{"compound": "AgInLa₆Ni₆Si₃ (100) surface", "space_group": "No. 200", "method": "ML-r²SCAN", "workfunction [eV]": 2.97}
{"compound": "LaRhAs", "space_group": "I41md", "system": "(110) surface", "method": "ML-r²SCAN", "workfunction [eV]": 3.51}
{"compound": "Bi₂O₆W", "space_group": "No. 58", "method": "ML-r²SCAN", "shear modulus [GPa]": 40.5}
{"compound": "interface of InAs₀.₁₂₅P₀.₈₇₅ with In₀.₂₅Al₀.₇₅As₀.₆₈₇₅Sb₀.₃₁₂₅, (001) orientation, at the in-plane lattice constant of InP", "method": "ML-HSE06 + spin-orbit coupling", "remark": "this method failed a lab check", "VBM of InAs₀.₁₂₅P₀.₈₇₅ relative to In₀.₂₅Al₀.₇₅As₀.₆₈₇₅Sb₀.₃₁₂₅ [eV]": -0.38}
{"compound": "Ge₇La₃Pt₄ (401̄) surface", "space_group": "No. 12", "method": "ML-r²SCAN", "workfunction [eV]": 3.81}
{"compound": "AlLa₃S₇Zn", "space_group": "No. 173", "system": "substitutional Be impurity at the Al site (Be_Al), in the growth that favours it most", "method": "ML-r2SCAN with HSE06 band edges", "remark": "further charges may be stable", "defect formation energy E^f for a mid-gap Fermi level [eV]": 0.15}
{"compound": "amorphous Ta49Ti37Hf14 oxide", "method": "ML-r2SCAN+rVV10", "remark": "a learned potential made the glass", "mass density [g/cm3]": 6.72}
{"compound": "amorphous SiO2/HfO2 with an oxide layer of 50% Sm and 50% Sn", "method": "ML-r²SCAN", "remark": "a learned potential made the glass; this method failed a lab check; the HfO2 is largely crystalline", "V_t shift [V]": -0.259}
{"compound": "lead in platinum at 400 K", "method": "ML-r²SCAN", "free energy of solute segregation to grain boundaries [eV]": -0.62}
{"compound": "Pt(111) on MgO(001) (rock salt structure)", "method": "ML-r2SCAN+rVV10 with HSE06 band edges", "n-SBH [eV]": 4.45}
{"compound": "largely disordered Au₃Co/ZrO₂ interface, with 7 interfacial O atoms per nm²", "method": "ML-r²SCAN", "remark": "a learned potential made the glass; this method failed a lab check", "EWF [eV]": 5.97}
{"compound": "BBaRh (103) surface", "space_group": "No. 129", "method": "ML-RPBE", "E_ads(N) from RPBE [eV]": -0.82}
{"compound": "pyroxene-type BiGaO₃(001) covered by hexagonal BN(0001)", "method": "ML-r2SCAN+rVV10 with HSE06 band edges", "VBM of BN relative to BiGaO₃ [eV]": 0.62}
{"compound": "Ag₃In/c-BN(110) interface", "method": "ML-r²SCAN", "interfacial energy [J m⁻²]": 3.55}
{"compound": "ordered Sn₀.₂₅Ge₀.₇₅S", "space_group": "No. 6", "method": "ML-r2SCAN+rVV10", "remark": "without LO-TO splitting", "top zone-centre optical mode [cm-1]": 331}
{"compound": "tetragonal NbP(101) covered by tetragonal Ga₂AsP(001) [zincblende (100)]", "method": "ML-r2SCAN+rVV10", "remark": "this method failed a lab check", "work per unit area to separate the interface into two free surfaces [J m⁻²]": 1.91}
{"compound": "F₆LiTa", "space_group": "No. 148", "method": "ML-r2SCAN+rVV10", "shear modulus [GPa]": 19.7}
{"compound": "Rh", "system": "dilute P dopant", "method": "ML-r²SCAN", "heat of solution with respect to the pure elemental solute [eV]": -0.63}
{"compound": "NiP₃/AlN(0001̄) interface", "method": "ML-r²SCAN", "interfacial energy [J m⁻²]": 1.98}
{"compound": "YWN2", "space_group": "P-1", "system": "W migration by the interstitial mechanism, charge: 3, path: the easiest", "method": "ML-r2SCAN on a learned potential's paths", "barrier height for migration [eV]": 1.15}
{"compound": "amorphous Hf0.6Ta0.4O2.2 on Si", "method": "ML-r2SCAN with hybrid band edges", "remark": "a learned potential made the glass; this method failed a lab check", "ΔE_c (Hf₀.₆Ta₀.₄O₂.₂ minus Si) [eV]": 1.02}
{"compound": "B₈ScY₂Zr", "space_group": "No. 1", "method": "ML-r²SCAN", "intraband plasma frequency [eV]": 3.97}
{"compound": "Au₂F₈Pd", "space_group": "No. 160", "method": "ML-r²SCAN", "hole effective mass m_p* [mₑ]": 6.6}
{"compound": "Al₃NiPd₂ (110) surface", "space_group": "No. 123", "method": "ML-r²SCAN", "E_surf [J m⁻²]": 1.39}
{"compound": "BePd on InGaAs2(001)", "method": "ML-r²SCAN", "interfacial energy [J m⁻²]": 0.88}
{"compound": "a-Si₀.₆₈B₀.₂₂Ca₀.₁O₁.₅₃₄N₀.₁₇", "method": "ML-r2SCAN with HSE06's shift", "remark": "a learned potential made the glass; this method failed a lab check", "estimated E_g (Tauc) [eV]": 6.30}
{"compound": "MoNb₂ (301) surface", "space_group": "No. 139", "method": "ML-r²SCAN", "E_surf [J m⁻²]": 2.58}
{"compound": "ScNiGa2 on Cd2SeTe(110)", "method": "ML-r2SCAN with HSE06 band edges", "remark": "this method failed a lab check", "n-SBH [eV]": -0.33}
{"compound": "ErBi2O4Cl", "space_group": "P4/mmm", "system": "S on Cl's site", "method": "ML-HSE", "remark": "further charges may be stable; 4f levels left out", "(0/-) charge transition level above the VBM [eV]": 1.05}
{"compound": "Cu₃Ga₁₀Nb₂Ti₉ (100) surface", "space_group": "No. 65", "method": "an ML model of the study of adsorption in HSE06 (starting from r2SCAN+rVV10's structures)", "HSE06 adsorption energy of O [eV]": -2.38}
{"compound": "BFe₆In (111) surface", "space_group": "No. 123", "method": "ML-r²SCAN", "workfunction [eV]": 4.31}
{"compound": "tetragonal Bi₂O₂Se(103) covered by cubic Li₂Se(111)", "method": "ML-r2SCAN+rVV10 with HSE06 band edges", "VBM of Li₂Se relative to Bi₂O₂Se [eV]": 0.01}